{"compound": "cubic Nb6SnSb", "space_group": "Pm-3, cubic", "method": "ML-r2SCAN meta-GGA", "reflectivity at 450 nm [%]": 55.2}
{"compound": "Sc2MgNi2Au2Al", "space_group": "P-4m2", "method": "ML-r2SCAN meta-GGA", "reflectivity at 450 nm [%]": 43.8}
{"compound": "monoclinic Y6C2OF3", "space_group": "C2/m, monoclinic", "method": "ML-r2SCAN meta-GGA", "reflectivity at 450 nm [%]": 23.4}
{"compound": "MnGeBi", "space_group": "C2/m", "method": "ML-r2SCAN meta-GGA", "reflectivity at 450 nm [%]": 57.9}
{"compound": "orthorhombic CuAs", "space_group": "Pmma, orthorhombic", "method": "ML-r2SCAN+rVV10", "reflectivity at 450 nm [%]": 45.7}
{"compound": "tetragonal BaSb8Pd2Au4", "space_group": "P4/nmm, tetragonal", "method": "ML-r2SCAN meta-GGA", "reflectivity at 450 nm [%]": 57.2}
{"compound": "hexagonal Y3NiPt2Zn3", "space_group": "P-62m, hexagonal", "method": "ML-r2SCAN meta-GGA", "reflectivity at 450 nm [%]": 50.6}
{"compound": "hexagonal CaNiCu", "space_group": "P-62m, hexagonal", "method": "ML-r2SCAN meta-GGA", "reflectivity at 450 nm [%]": 53.9}
{"compound": "orthorhombic Ca4Sc12ZnGa", "space_group": "Pmmn, orthorhombic", "method": "ML-r2SCAN meta-GGA", "reflectivity at 450 nm [%]": 48.6}
{"compound": "CaAu2Zn3", "space_group": "P6/mmm", "method": "ML-r2SCAN meta-GGA", "reflectivity at 450 nm [%]": 60.2}
{"compound": "AlScZr2Sb2", "space_group": "I4mm", "method": "ML-r2SCAN meta-GGA", "reflectivity at 450 nm [%]": 42.6}
{"compound": "Mg2Al13Pd10Au", "space_group": "Cmmm", "method": "ML-r2SCAN meta-GGA", "reflectivity at 450 nm [%]": 50.9}
{"compound": "orthorhombic Hf2ZrAs", "space_group": "Cmmm, orthorhombic", "method": "ML-r2SCAN meta-GGA", "reflectivity at 450 nm [%]": 49.1}
{"compound": "triclinic Sc4MoRu5", "space_group": "P1, triclinic", "method": "ML-r2SCAN meta-GGA", "reflectivity at 450 nm [%]": 51.5}
{"compound": "orthorhombic CaY", "space_group": "Imma, orthorhombic", "method": "ML-r2SCAN meta-GGA", "reflectivity at 450 nm [%]": 55.9}
{"compound": "tetragonal YGeTe", "space_group": "P4/nmm, tetragonal", "method": "ML-r2SCAN meta-GGA", "reflectivity at 450 nm [%]": 32.4}
{"compound": "tetragonal Pt8Zn2P", "space_group": "P4/mmm, tetragonal", "method": "ML-r2SCAN meta-GGA", "reflectivity at 450 nm [%]": 63.3}
{"compound": "rhombohedral LaCu2Sn", "space_group": "R-3m, rhombohedral", "method": "ML-r2SCAN meta-GGA", "reflectivity at 450 nm [%]": 43.0}
{"compound": "hexagonal YbCuPb", "space_group": "P63/mmc, hexagonal", "method": "ML-r2SCAN meta-GGA", "reflectivity at 450 nm [%]": 50.0}
{"compound": "tetragonal SIr4Ga3", "space_group": "I4/mmm, tetragonal", "method": "ML-r2SCAN meta-GGA", "reflectivity at 450 nm [%]": 47.7}
{"compound": "hexagonal CaTe4Sn", "space_group": "P6/mmm, hexagonal", "method": "ML-r2SCAN meta-GGA", "reflectivity at 450 nm [%]": 48.6}
{"compound": "SrOs4S6", "space_group": "P4/mmm", "method": "ML-r2SCAN meta-GGA", "reflectivity at 450 nm [%]": 35.6}
{"compound": "Sc4ZrP5", "space_group": "Immm", "method": "ML-r2SCAN meta-GGA", "reflectivity at 450 nm [%]": 40.7}
{"compound": "triclinic Sc2Ir3OsRh6", "space_group": "P1, triclinic", "method": "ML-r2SCAN meta-GGA", "reflectivity at 450 nm [%]": 65.5}